Estimates for ideal, clean interfaces

When I41md NbP(001) on Fm-3m Tl2PtCl6(110) is calculated with estimated r2SCAN+rVV10 (remark: this method failed a lab check: work of separation), the ideal work of separation is 2.32 J/m².

We ran estimated r2SCAN+rVV10 on fcc Pd(110) on a cubic V₃Sb(110) substrate and found that its ideal work of separation is 5.88 J/m².

When an Al(001) coating on quartz-structured SiO₂(0001) is calculated with estimated r2SCAN+rVV10 (remark: this method failed a lab check: a work of adhesion's change between two substrates), the ideal work of separation is 0.19 J/m².

When anti-ThCr2Si2-type La₂BiO₂(101) on a cubic TiRu(111) substrate is calculated with estimated r2SCAN+rVV10, the ideal work of separation is 2.59 J/m².

When tetragonal BaTiO₃(110) on a cubic BaSnO₃(100) substrate is calculated with estimated r2SCAN+rVV10, the ideal work of separation is 1.87 J/m².

We ran estimated r2SCAN+rVV10 on a Rh(111) coating on MoO₂(1̄01) (remark: this method has passed no lab check, and failed one on pairs that react) and found that its ideal work of separation is 1.87 J/m².

When hexagonal VP(101̄0) on a cubic ZrO₂(111) substrate is calculated with estimated r2SCAN+rVV10 (remark: this method failed a lab check: work of separation), the ideal work of separation is 0.78 J/m².

When cubic SrHg(100) on a perovskite LaRhO₃(001) substrate is calculated with estimated r2SCAN+rVV10 (remark: this method failed a lab check: work of separation), the ideal work of separation is 2.96 J/m².

We ran estimated r2SCAN+rVV10 on fcc Ag(111) on a tetragonal CoGa₃(111) substrate and found that its ideal work of separation is 1.89 J/m².

We ran estimated r2SCAN+rVV10 on I4/mmm BaO2(001) on P-3m1 Ho2O2Se(0001) and found that its ideal work of separation is 0.64 J/m².

We ran estimated r2SCAN+rVV10 on spinel Co₃O₄(110) on a cubic GaAs(110) substrate and found that its ideal work of separation is 1.44 J/m².

We ran estimated r2SCAN+rVV10 on B2 TiRe(100) on a fcc Pt(100) substrate and found that its ideal work of separation is 6.2 J/m².